Estimates, from a fitted model

Columns: ML-estimated band gap [eV]; ML-estimated dielectric constant; ML-estimated formation energy [eV per atom]; ML-estimated incompressibility [GPa]
Eu0.1Dy1.9O3 (europium dysprosium oxide) 5.1, 13.1, -3.88, 150
molybdenum(VI) sulfide 1.5, 9.2, -0.64, 35
Rb0.2Cs0.8AuBr3 1.5, 12.2, -0.97, 16
TlCd9GaAs6O26 3.6, 11.9, -1.54, 90
NaTl(PS4)2 2.5, 9.5, -0.45, 18
TiAgSe2 (titanium silver selenide) 0.44, 27.1, -0.87, 66
Mn0.01Co0.99Ta2O5.85N0.1 3.1, 32.8, -2.68, 210
P2Co3S8 1.9, 9.0, -0.48, 36